| Compound | Space group | System | Method | Remark | (0/+) thermodynamic transition level above the valence band edge [eV] |
|---|---|---|---|---|---|
| HfSnO4 | P21, monoclinic | interstitial Sn | ML-r2SCAN with HSE06 band edges | further charges may be stable | 3.78 |
| ZnS | P63mc, hexagonal | Mn atom occupying a Zn lattice site | ML-hybrid DFT (HSE06) | further charges may be stable | 0.01 |